Within ML-r²SCAN+U and HSE06, monoclinic NaMn₃O₈ (space group C2/m, #12) is found to have a high-frequency dielectric constant of 4.48.

tetragonal Mn₄AlB₅O₁₂Te (space group I4̄, #82) was studied in ML-r²SCAN+U and HSE06, where its high-frequency dielectric constant equals 3.49.

Within ML-r2SCAN, SbBiSeS2 (space group P21) is found to have an electronic contribution to the dielectric constant from r2SCAN of 11.0.

triclinic AsOH₃ (space group P1, #1) was studied in ML-HSE06, where its high-frequency dielectric constant equals 2.75.

trigonal Sr₃B₃SbGe₂O₁₄ (space group P321, #150) was studied in ML-r2SCAN, where its high-frequency dielectric constant equals 3.11.

InAlTe3 (space group Cc) was studied in ML-r²SCAN and r²SCAN+rVV10, where its high-frequency dielectric constant equals 8.3.

monoclinic Ag₂B₂Te₃S (space group C2, #5) was studied in ML-HSE06, where its high-frequency dielectric constant equals 8.7.

monoclinic InCrO₃ (space group C2/c, #15) was studied in ML-HSE06, where its high-frequency dielectric constant equals 4.43.

Within ML-HSE06, tetragonal palladium(IV) fluoride (space group P4₁2₁2, #92) is found to have a high-frequency dielectric constant of 3.52.

Tl5Ag3(P2Ge6)2 (space group C2/c) was studied in ML-r2SCAN, where its electronic contribution to the dielectric constant from r2SCAN equals 18.8.

Within ML-r2SCAN, RbAgPbSe2 (space group P21/m) is found to have an electronic contribution to the dielectric constant from r2SCAN of 7.48.

Ca2Y6ZnPbO13 (space group P-6) was studied in ML-r2SCAN, where its electronic contribution to the dielectric constant from r2SCAN equals 4.34.